{"compound": "HfSe2 monolayer on a Tl(10-10) electrode", "method": "ML-r2SCAN+rVV10 with HSE06 band edges", "remark": "this method failed a lab check", "Schottky barrier to the conduction band [eV]": 0.18}
{"compound": "GaSe monolayer on a TiC(100) electrode", "method": "ML-r2SCAN+rVV10 with HSE06 band edges", "remark": "this method failed a lab check", "Schottky barrier to the conduction band [eV]": 1.04}
{"compound": "BiOBr monolayer on a Cu(100) electrode", "method": "ML-r2SCAN+rVV10 with HSE06 band edges", "remark": "this method failed a lab check", "Schottky barrier to the conduction band [eV]": -0.51}
{"compound": "antimonene monolayer on a Ru(10-11) electrode", "method": "ML-r2SCAN+rVV10 with HSE06 band edges", "remark": "this method failed a lab check", "Schottky barrier to the conduction band [eV]": 0.95}
{"compound": "monolayer ZrNCl on VSe2", "method": "ML-r2SCAN+rVV10 with HSE06 band edges", "remark": "this method failed a lab check", "Schottky barrier to the conduction band [eV]": 0.60}
{"compound": "GaTe monolayer on a ZrSiS electrode", "method": "ML-r2SCAN+rVV10 with HSE06 band edges", "remark": "this method failed a lab check", "Schottky barrier to the conduction band [eV]": 1.21}
{"compound": "MoS2 monolayer on an In(001) electrode", "method": "ML-r2SCAN+rVV10 with HSE06 band edges", "remark": "this method failed a lab check", "Schottky barrier to the conduction band [eV]": 0.34}
{"compound": "MoSSe monolayer (Se side down) on a HfTe2 electrode", "method": "ML-r2SCAN+rVV10 with HSE06 band edges", "remark": "this method failed a lab check", "Schottky barrier to the conduction band [eV]": 1.21}
{"compound": "monolayer HfSe2 on Zn(10-10)", "method": "ML-r2SCAN+rVV10 with HSE06 band edges", "remark": "this method failed a lab check", "Schottky barrier to the conduction band [eV]": 0.24}
{"compound": "phosphorene monolayer on a Re(0001) electrode", "method": "ML-r2SCAN+rVV10 with HSE06 band edges", "remark": "this method failed a lab check", "Schottky barrier to the conduction band [eV]": 0.54}
{"compound": "Sb2Te3 monolayer on a TaN(100) electrode", "method": "ML-r2SCAN+rVV10 with HSE06 band edges", "remark": "this method failed a lab check", "Schottky barrier to the conduction band [eV]": -0.36}
{"compound": "monolayer ZrNCl on AuIn2(111)", "method": "ML-r2SCAN+rVV10 with HSE06 band edges", "remark": "this method failed a lab check", "Schottky barrier to the conduction band [eV]": 0.16}
{"compound": "GeS monolayer on a NiSi2(110) electrode", "method": "ML-r2SCAN+rVV10 with HSE06 band edges", "remark": "this method failed a lab check", "Schottky barrier to the conduction band [eV]": 1.22}
{"compound": "InSe monolayer on a Pd(111) electrode", "method": "ML-r2SCAN+rVV10 with HSE06 band edges", "remark": "this method failed a lab check", "Schottky barrier to the conduction band [eV]": 0.65}
{"compound": "Bi2Se3 monolayer on an Ir(111) electrode", "method": "ML-r2SCAN+rVV10 with HSE06 band edges", "remark": "this method failed a lab check", "Schottky barrier to the conduction band [eV]": -0.64}
{"compound": "monolayer GeSe on Ag(100)", "method": "ML-r2SCAN+rVV10 with HSE06 band edges", "remark": "this method failed a lab check", "Schottky barrier to the conduction band [eV]": 0.73}
{"compound": "GeS monolayer on a TaN(100) electrode", "method": "ML-r2SCAN+rVV10 with HSE06 band edges", "remark": "this method failed a lab check", "Schottky barrier to the conduction band [eV]": 0.79}
{"compound": "monolayer PdS2 on Co(0001)", "method": "ML-r2SCAN+rVV10 with HSE06 band edges", "remark": "this method failed a lab check", "Schottky barrier to the conduction band [eV]": 0.76}
{"compound": "HfS2 monolayer on a Mo(110) electrode", "method": "ML-r2SCAN+rVV10 with HSE06 band edges", "remark": "this method failed a lab check", "Schottky barrier to the conduction band [eV]": 0.41}
{"compound": "MoSi2N4 monolayer on a VS2 electrode", "method": "ML-r2SCAN+rVV10 with HSE06 band edges", "remark": "this method failed a lab check", "Schottky barrier to the conduction band [eV]": 1.86}
{"compound": "PtSe2 monolayer on a Sn(101) electrode", "method": "ML-r2SCAN+rVV10 with HSE06 band edges", "remark": "this method failed a lab check", "Schottky barrier to the conduction band [eV]": 0.73}
{"compound": "Sb2Te3 monolayer on a Co(10-10) electrode", "method": "ML-r2SCAN+rVV10 with HSE06 band edges", "remark": "this method failed a lab check", "Schottky barrier to the conduction band [eV]": -0.26}
{"compound": "BiOBr monolayer on a Ga(010) electrode", "method": "ML-r2SCAN+rVV10 with HSE06 band edges", "remark": "this method failed a lab check", "Schottky barrier to the conduction band [eV]": -0.29}
{"compound": "GaTe monolayer on a Sn(100) electrode", "method": "ML-r2SCAN+rVV10 with HSE06 band edges", "remark": "this method failed a lab check", "Schottky barrier to the conduction band [eV]": 0.64}